Estimates from a network trained on simulations for real and hypothetical materials (not simulated directly):

1. junction between PbHfxGe1−xO3 (x = 0.25) and BaxPb1−xTiO3 (x = 0.5), strained to SrHf0.5Sn0.5O3 (001): an ML model of a dielectric-dependent hybrid + SOC (remark: this method failed a lab check) ΔE_c (second layer relative to the first layer) -0.30 eV
2. junction between LaScxLu1−xO3 (x = 0.25) and SrxPb1−xHfO3 (x = 0.5), strained to SrTiO3 (001): an ML model of a dielectric-dependent hybrid + SOC (remark: this method failed a lab check) ΔE_c (second layer relative to the first layer) -2.25 eV
3. junction between LaGaxSc1−xO3 (x = 0.75) and SrSnO3, strained to PbHf0.75Sn0.25O3 (001): an ML model of a dielectric-dependent hybrid + SOC (remark: this method failed a lab check) ΔE_c (second layer relative to the first layer) -2.63 eV
4. SrHf0.5Ti0.5O3/LaAlO3 on CaHf0.75Ti0.25O3(001): an ML model of a dielectric-dependent hybrid + SOC (remark: this method failed a lab check) ΔE_c (second layer relative to the first layer) 0.88 eV
5. junction between LaInO3 and LaScxLu1−xO3 (x = 0.75), strained to LaScO3 (001): an ML model of a dielectric-dependent hybrid + SOC (remark: this method failed a lab check) ΔE_c (second layer relative to the first layer) 1.27 eV
6. junction between BaxPb1−xTiO3 (x = 0.5) and KTaO3, strained to GdScO3 (001): an ML model of a dielectric-dependent hybrid + SOC (remark: this method failed a lab check) ΔE_c (second layer relative to the first layer) 0.23 eV
7. junction between BiGaO3 and LaxY1−xScO3 (x = 0.5), strained to SrTiO3 (001): an ML model of a dielectric-dependent hybrid + SOC (remark: this method failed a lab check) ΔE_c (second layer relative to the first layer) 2.25 eV
8. β-AlGaO3/β-Al1.5Ga0.5O3 on β-Al0.5Ga1.5O3(−201): an ML model of a dielectric-dependent hybrid + SOC (remark: this method failed a lab check) ΔE_c (second layer relative to the first layer) 0.38 eV
9. junction between LaAlxSc1−xO3 (x = 0.5) and SrHfxSn1−xO3 (x = 0.25), strained to BaSn0.25Ti0.75O3 (001): an ML model of a dielectric-dependent hybrid + SOC (remark: this method failed a lab check) ΔE_c (second layer relative to the first layer) -1.46 eV
10. junction between SrHfxTi1−xO3 (x = 0.5) and SrxPb1−xSnO3 (x = 0.5), strained to SrTiO3 (001): an ML model of a dielectric-dependent hybrid + SOC (remark: this method failed a lab check) ΔE_c (second layer relative to the first layer) -0.60 eV
11. junction between Ba0.5Ca0.5Zr0.5Hf0.5O3 and BaxPb1−xHfO3 (x = 0.5), strained to LaScO3 (001): an ML model of a dielectric-dependent hybrid + SOC (remark: this method failed a lab check) ΔE_c (second layer relative to the first layer) -0.79 eV
12. β-AlGaO3/β-AlIn0.25Ga0.75O3 on β-In0.25Ga1.75O3(010): an ML model of a dielectric-dependent hybrid + SOC (remark: this method failed a lab check) ΔE_c (second layer relative to the first layer) -0.41 eV
13. junction between β-Al0.5In0.25Ga1.25O3 and β-AlxIn1−xGaO3 (x = 0.75), strained to β-AlIn0.5Ga0.5O3 (010): an ML model of a dielectric-dependent hybrid + SOC (remark: this method failed a lab check) ΔE_c (second layer relative to the first layer) 0.28 eV
14. junction between NaNbO3 and SrZrO3, strained to PbTiO3 (001): an ML model of a dielectric-dependent hybrid + SOC (remark: this method failed a lab check) ΔE_c (second layer relative to the first layer) 2.15 eV
15. junction between SrSnO3 and PbZrxSn1−xO3 (x = 0.75), strained to BaSnO3 (001): an ML model of a dielectric-dependent hybrid + SOC (remark: this method failed a lab check) ΔE_c (second layer relative to the first layer) 0.71 eV
16. β-Al0.5In0.25Ga1.25O3/β-Al1.5Ga0.5O3 on β-Al0.75In0.5Ga0.75O3(010): an ML model of a dielectric-dependent hybrid + SOC (remark: this method failed a lab check) ΔE_c (second layer relative to the first layer) 1.14 eV
17. junction between KxNa1−xNbO3 (x = 0.5) and BaxCa1−xHfO3 (x = 0.5), strained to K0.5Na0.5NbO3 (001): an ML model of a dielectric-dependent hybrid + SOC (remark: this method failed a lab check) ΔE_c (second layer relative to the first layer) 2.63 eV
18. junction between AgNbO3 and AgTaO3, strained to NaNbO3 (001): an ML model of a dielectric-dependent hybrid + SOC (remark: this method failed a lab check) ΔE_c (second layer relative to the first layer) 0.78 eV
19. junction between KTaxNb1−xO3 (x = 0.5) and CaGeS3, strained to PrScO3 (001): an ML model of a dielectric-dependent hybrid + SOC (remark: this method failed a lab check) ΔE_c (second layer relative to the first layer) 0.35 eV
20. junction between SrxPb1−xSnO3 (x = 0.5) and BaxCa1−xSnO3 (x = 0.5), strained to Ba0.5Sr0.5Hf0.25Sn0.75O3 (001): an ML model of a dielectric-dependent hybrid + SOC (remark: this method failed a lab check) ΔE_c (second layer relative to the first layer) -0.46 eV
21. junction between SrxCa1−xTiO3 (x = 0.5) and NaSbO3, strained to KNbO3 (001): an ML model of a dielectric-dependent hybrid + SOC (remark: this method failed a lab check) ΔE_c (second layer relative to the first layer) -1.54 eV
22. LaScO3/BiSc0.5Lu0.5O3 on SrTiO3(001): an ML model of a dielectric-dependent hybrid + SOC (remark: this method failed a lab check) ΔE_c (second layer relative to the first layer) -1.79 eV
23. junction between SrSnO3 and PbZrxGe1−xO3 (x = 0.25), strained to Ba0.5Sr0.5TiO3 (001): an ML model of a dielectric-dependent hybrid + SOC (remark: this method failed a lab check) ΔE_c (second layer relative to the first layer) -0.01 eV
24. junction between NaSbO3 and SrxCa1−xTiO3 (x = 0.5), strained to Sr0.5Pb0.5Zr0.25Sn0.75O3 (001): an ML model of a dielectric-dependent hybrid + SOC (remark: this method failed a lab check) ΔE_c (second layer relative to the first layer) 1.48 eV
25. junction between KNbO3 and YxBi1−xScO3 (x = 0.5), strained to NaSbO3 (001): an ML model of a dielectric-dependent hybrid + SOC (remark: this method failed a lab check) ΔE_c (second layer relative to the first layer) 2.22 eV
26. junction between KNbO3 and CaZrxTi1−xO3 (x = 0.75), strained to GdScO3 (001): an ML model of a dielectric-dependent hybrid + SOC (remark: this method failed a lab check) ΔE_c (second layer relative to the first layer) 1.71 eV
27. junction between KxAg1−xTaO3 (x = 0.5) and KxNa1−xNbO3 (x = 0.5), strained to AgSbO3 (001): an ML model of a dielectric-dependent hybrid + SOC (remark: this method failed a lab check) ΔE_c (second layer relative to the first layer) -0.67 eV
28. junction between CaZrO3 and LaAlxY1−xO3 (x = 0.75), strained to SrTiO3 (001): an ML model of a dielectric-dependent hybrid + SOC (remark: this method failed a lab check) ΔE_c (second layer relative to the first layer) 0.50 eV
29. junction between LaScO3 and Ba0.5Ca0.5Hf0.25Sn0.75O3, strained to SrZrO3 (001): an ML model of a dielectric-dependent hybrid + SOC (remark: this method failed a lab check) ΔE_c (second layer relative to the first layer) -1.91 eV
30. junction between PbSnO3 and BaZrxGe1−xO3 (x = 0.5), strained to PbZr0.5Hf0.5O3 (001): an ML model of a dielectric-dependent hybrid + SOC (remark: this method failed a lab check) ΔE_c (second layer relative to the first layer) 2.17 eV
31. CaHf0.5Ti0.5O3/LaAl0.5Sc0.5O3 on LaAl0.5Sc0.5O3(001): an ML model of a dielectric-dependent hybrid + SOC (remark: this method failed a lab check) ΔE_c (second layer relative to the first layer) 1.62 eV
32. junction between KxNa1−xTaO3 (x = 0.5) and BaxPb1−xSnO3 (x = 0.5), strained to BiScO3 (001): an ML model of a dielectric-dependent hybrid + SOC (remark: this method failed a lab check) ΔE_c (second layer relative to the first layer) -0.51 eV